Surrogate-model predictions

Task: estimate the surrogate r2SCAN+rVV10 result for a film of rhombohedral GeTe(11-20) on LaYO3(100).
Answer: interface separation energy 1.06 J m-2

Task: estimate the surrogate r2SCAN+rVV10 result for a film of V3Si(110) on cubic La(100).
Answer: interface separation energy 2.96 J m-2

Task: estimate the surrogate r2SCAN+rVV10 result for P-3m1 La2O3(0001) on P-4m2 Ga2AsP(100) [zincblende (110)].
Answer: interface separation energy 0.86 J m-2

Q: What does surrogate r2SCAN+rVV10 give for a film of ZrAl3(001) on CoSn(10-10)?
A: The interface separation energy is 2.95 J m-2.